According to ML-r²SCAN+rVV10 shifted to the HSE06 gap, O4Rb2Se in I4/mmm has a n(E ⊥ c) at 589 nm of 1.63.
At the ML-r²SCAN+U shifted to the HSE06 gap level, Li3Ni3TaO7 in R3 shows a n(E ⊥ c) at 589 nm of 2.09.
According to ML-r²SCAN shifted to the HSE06 gap, BaBi2Dy2O7 in I4/mmm has a n(E ⊥ c) at 589 nm of 2.46.
According to ML-r²SCAN shifted to the HSE06 gap, Ge3Mg2O8 in R-3m has a n(E ⊥ c) at 589 nm of 1.81.
According to ML-r²SCAN+U shifted to the HSE06 gap, Mg2TaO4 in P42/m has a n(E ⊥ c) at 589 nm of 2.19.
According to ML-r²SCAN+rVV10 shifted to the HSE06 gap, Br4Cl2Rb2Se in I4/mmm has a n(E ⊥ c) at 589 nm of 2.55.
According to ML-r²SCAN shifted to the HSE06 gap+SOC, Bi2CaS4 in R3m has a n(E ⊥ c) at 589 nm of 3.89.
At the ML-r²SCAN shifted to the HSE06 gap level, Ag3BS3 in R-3c shows a n(E ⊥ c) at 589 nm of 2.72.